# Predictions of a model fitted to DFT for real and hypothetical materials (not calculations)

Calculations on TaSe₂/monolayer SnS with ML-r²SCAN+rVV10 yield a unrelaxed work of separation of 0.38 J/m².